{"compound": "GaAsSe", "space_group": "Pnma", "method": "ML-DFT-r2SCAN", "electron effective mass m_e* along the c direction [m_e]": 0.50}
{"compound": "SrCu2PdPt2S5", "space_group": "P4_2/mmc", "method": "ML-r2SCAN+rVV10", "electron effective mass m_e* along the c direction [m_e]": 0.63}
{"compound": "K3Ag3W2O6F6", "space_group": "P-1", "method": "ML-DFT-r2SCAN", "electron effective mass m_e* along the c direction [m_e]": 2.72}
{"compound": "lithium bismuthate (LiBiO3)", "space_group": "R-3c", "method": "ML-DFT-r2SCAN", "electron effective mass m_e* along the c direction [m_e]": 0.31}
{"compound": "C8H8F6N2O4Se2", "space_group": "Cc", "method": "ML-r2SCAN+rVV10", "electron effective mass m_e* along the c direction [m_e]": 4.4}
{"compound": "CaBi2GdO6", "space_group": "P2_1", "method": "ML-DFT-r2SCAN", "electron effective mass m_e* along the c direction [m_e]": 2.77}
{"compound": "AgCuAlF6", "space_group": "P-31c", "method": "ML-DFT-r2SCAN", "electron effective mass m_e* along the c direction [m_e]": 22.7}
{"compound": "K3LuIrF10", "space_group": "P1", "method": "ML-DFT-r2SCAN", "electron effective mass m_e* along the c direction [m_e]": 18.7}
{"compound": "Mg2BaN2", "space_group": "P-3m1", "method": "ML-DFT-r2SCAN", "electron effective mass m_e* along the c direction [m_e]": 0.94}
{"compound": "K2Na2CoNiF12", "space_group": "Cc", "method": "ML-r2SCAN+U", "electron effective mass m_e* along the c direction [m_e]": 16.6}
{"compound": "Na4Ga3SbS3O6", "space_group": "P3m1", "method": "ML-DFT-r2SCAN", "electron effective mass m_e* along the c direction [m_e]": 0.75}
{"compound": "Ba12SbAs2P3O3", "space_group": "Imm2", "method": "ML-DFT-r2SCAN", "electron effective mass m_e* along the c direction [m_e]": 0.59}
{"compound": "ScOF", "space_group": "R-3m", "method": "ML-r2SCAN+U", "electron effective mass m_e* along the c direction [m_e]": 8.0}
{"compound": "CaHgF4", "space_group": "I4_1/a", "method": "ML-DFT-r2SCAN", "electron effective mass m_e* along the c direction [m_e]": 0.62}
{"compound": "K2AgAlH6", "space_group": "R-3m", "method": "ML-DFT-r2SCAN", "electron effective mass m_e* along the c direction [m_e]": 0.50}
{"compound": "KInSe2", "space_group": "I-42d", "method": "ML-r2SCAN+rVV10", "electron effective mass m_e* along the c direction [m_e]": 0.244}
{"compound": "In2AlO4", "space_group": "P422", "method": "ML-DFT-r2SCAN", "electron effective mass m_e* along the c direction [m_e]": 0.68}
{"compound": "Cs2NpBr5I", "space_group": "I4mm", "method": "ML-r2SCAN+rVV10", "electron effective mass m_e* along the c direction [m_e]": 13.2}
{"compound": "AgAlO4", "space_group": "Pca2_1", "method": "ML-DFT-r2SCAN", "electron effective mass m_e* along the c direction [m_e]": 1.98}
{"compound": "Mn3Ge3Sb2O16", "space_group": "R3", "method": "ML-r2SCAN+U", "electron effective mass m_e* along the c direction [m_e]": 6.3}
{"compound": "Pb2VO2F5", "space_group": "P-1", "method": "ML-DFT-r2SCAN", "electron effective mass m_e* along the c direction [m_e]": 6.0}
{"compound": "Ba3SnBi4", "space_group": "Pnma", "method": "ML-r2SCAN+rVV10", "electron effective mass m_e* along the c direction [m_e]": 0.92}
{"compound": "AcHgClO6", "space_group": "P312", "method": "ML-DFT-r2SCAN", "electron effective mass m_e* along the c direction [m_e]": 0.73}
{"compound": "Rb2CdI2F2", "space_group": "I4/mmm", "method": "ML-r2SCAN+rVV10", "electron effective mass m_e* along the c direction [m_e]": 0.40}
{"compound": "Mg3AsN", "space_group": "P4/mbm", "method": "ML-DFT-r2SCAN", "electron effective mass m_e* along the c direction [m_e]": 0.34}
{"compound": "V5O4(CO3)2", "space_group": "Cc", "method": "ML-r2SCAN+U", "electron effective mass m_e* along the c direction [m_e]": 5.1}
{"compound": "K2TeBr6", "space_group": "P4/mnc", "method": "ML-r2SCAN+rVV10", "electron effective mass m_e* along the c direction [m_e]": 0.61}
{"compound": "Fr3NaTeH4", "space_group": "P222", "method": "ML-r2SCAN+rVV10", "electron effective mass m_e* along the c direction [m_e]": 0.52}
{"compound": "RbLaF4", "space_group": "I4_1/amd", "method": "ML-DFT-r2SCAN", "electron effective mass m_e* along the c direction [m_e]": 29}
{"compound": "InZrF5", "space_group": "C2/c", "method": "ML-DFT-r2SCAN", "electron effective mass m_e* along the c direction [m_e]": 1.65}
{"compound": "HfTeSe3", "space_group": "Pnma", "method": "ML-r2SCAN+rVV10", "electron effective mass m_e* along the c direction [m_e]": 3.4}
{"compound": "Cs2Pb(OH)6", "space_group": "R-3", "method": "ML-DFT-r2SCAN", "electron effective mass m_e* along the c direction [m_e]": 0.60}